Surrogate-model predictions for materials that may not exist.

LaPd₂ (Imma, No. 74), (112) face | ML-RPBE | ΔE_O (RPBE): -1.19 eV
amorphous Ta56Si44 oxide | ML-DFT (r2SCAN) (remark: a learned potential made the glass) | estimated bandgap with tail states: 3.92 eV
C₈H₂₀N₂O₉ (C2/c, No. 15) | ML-r2SCAN+rVV10 and HSE06 | static dielectric constant ε0: 4.17
HfP₂S₆ (Fdd2, No. 43), Se_S center, in the growth regime where the defect forms most readily | ML-r2SCAN+rVV10 with HSE06 band edges (remark: further charges may be stable) | defect formation energy E^f for a mid-gap Fermi level: 0.03 eV
Pb on an a-HfSiO₄ substrate | ML-DFT (r2SCAN) (remark: a learned potential made the glass; this method failed a lab check) | metal gate effective work function: 4.23 eV
trigonal ZrS₂ (0001)/tetragonal CdAs₂ (100) heterostructure | ML-r2SCAN+rVV10 with HSE06 band edges | valence-band offset (ZrS₂ minus CdAs₂): -1.19 eV
amorphous (Hf₀.₅₈Ti₀.₄₂)O₂ | ML-r2SCAN+rVV10 (remark: a learned potential made the glass) | tensile modulus: 139 GPa
Ba₂ZnAs₂O₇ (P4̄2₁m, No. 113) | ML-DFT (r2SCAN) | r2SCAN high-frequency relative permittivity: 3.12